{"compound": "SrZr(PO4)2", "space_group": "P-1", "system": "Bi on O's site", "method": "ML-HSE06", "remark": "further charges may be stable", "transition level above valence band (0/-1) [eV]": 4.08}
{"compound": "P", "space_group": "P-1, triclinic", "system": "substitutional carbon impurity", "method": "ML-HSE06", "remark": "further charges may be stable", "transition level above valence band (0/-1) [eV]": 1.00}
{"compound": "Zn10Si6Ge4Sb5As15", "space_group": "P21212, orthorhombic", "system": "zinc-site vacancy", "method": "ML-r2SCAN with HSE06 band edges", "remark": "further charges may be stable", "transition level above valence band (0/-1) [eV]": 0.05}
{"compound": "ZnAs2O4", "space_group": "P21/c", "system": "F on O's site", "method": "ML-HSE06", "remark": "further charges may be stable", "transition level above valence band (0/-1) [eV]": 3.59}
{"compound": "Mg8Cd4Zn3SnS16", "space_group": "I-4m2, tetragonal", "system": "ruthenium on the tin site", "method": "ML-HSE06", "remark": "further charges may be stable", "transition level above valence band (0/-1) [eV]": 1.37}
{"compound": "Mg2Al4In2O11", "space_group": "P2/c, monoclinic", "system": "silver on the oxygen site", "method": "ML-r2SCAN with HSE06 band edges", "remark": "further charges may be stable", "transition level above valence band (0/-1) [eV]": 4.07}
{"compound": "GeO2", "space_group": "P42/mnm, tetragonal", "system": "chlorine on the oxygen site", "method": "ML-DD-RSH-CAM", "remark": "further charges may be stable", "transition level above valence band (0/-1) [eV]": 5.27}
{"compound": "Sr6SeS5", "space_group": "C2/m, monoclinic", "system": "arsenic on the selenium site", "method": "ML-HSE06", "remark": "further charges may be stable", "transition level above valence band (0/-1) [eV]": 1.48}